{"compound": "amorphous Ge29Se71", "method": "ML-r2SCAN+rVV10", "remark": "a learned potential made the glass", "ΔE_f [eV atom⁻¹]": -0.2}
{"compound": "junction between GaSb and In0.6875Al0.3125As0.125P0.875, pseudomorphic on InP(001)", "method": "ML-HSE06 + spin-orbit coupling", "remark": "this method failed a lab check", "valence band offset ΔE_v (positive if lower in In0.6875Al0.3125As0.125P0.875) [eV]": 1.3}